Estimates, from a fitted model

ML-estimated minimum direct gap [electron-volts]:
Cu₂Ga₂Se₅: 1.23
Al0.64Fe1.36O3: 2.53
Ga₃Cs₅O₇: 4.72
GaCuNO: 1.98
CsLi2Sb: 1.59
Mn₂Ge₄Pb₃O₁₄: 2.98
Li₅RbS₃: 4.51
Ga₆Te₁₀Si: 1.31
Cs₃BAs₂: 2.18
RhSnTa: 2.16
Rb₂AgBiCl₁.₂₈I₄.₇₂: 2.24